Surrogate-model predictions for materials that may not exist (not simulated directly)

According to ML-r2SCAN+rVV10, tetragonal SrWO4(001)/orthorhombic MgB4(001) has an interface dipole of -0.96 eV.